Output of a DFT surrogate (not calculations)

According to ML-r2SCAN, Hf$_2$Pd$_4$Cu$_3$ (C2/m, #12) has a product of electrical resistivity ρ and carrier mean free path λ of 17.2 ×10⁻¹⁶ Ω m². According to ML-r2SCAN, Pt$_3$ZnIn$_3$ (R$\bar{3}$m, #166) has a product of electrical resistivity ρ and carrier mean free path λ of 12.1 ×10⁻¹⁶ Ω m². According to ML-r2SCAN, Ni$_2$PdZn$_3$ (R$\bar{3}$m, #166) has a product of electrical resistivity ρ and carrier mean free path λ of 10.4 ×10⁻¹⁶ Ω m². According to ML-r2SCAN, Ti$_6$MoPt$_5$ (Immm, #71) has a product of electrical resistivity ρ and carrier mean free path λ of 12.9 ×10⁻¹⁶ Ω m².